Machine-learning estimates for known or invented materials.

orthorhombic PtSi(100)/rhombohedral AlF3(11-20) interface / ML-r2SCAN+rVV10 with HSE06 band edges (remark: this method failed a lab check) / Schottky barrier to the conduction band 2.9 eV